Estimates, from a fitted model

# ML-estimated band gap [electron volts]; ML-estimated nanoindentation hardness [GPa]; ML-estimated Young's modulus E [GPa]
HgNaSe<sub>3</sub>Y: 2.28 1.2 45.5
KInO2: 3.81 3.6 136
orthorhombic CsPb<sub>0.46</sub>Sn<sub>0.54</sub>I<sub>3</sub> (Pnma, No. 62): 1.33 0.50 18.6
La3Ag0.85Cu0.15PdSe7 (P63): 1.35 3.2 70
BaNdAgTe<sub>3</sub>: 1.47 1.5 50
Sn<sub>0.12</sub>Ba<sub>1.88</sub>HgS<sub>5</sub>: 2.35 1.7 42.1
Na8ZrS6O24: 5.62 2.3 50.0
CoAgSe2: 0.42 1.8 62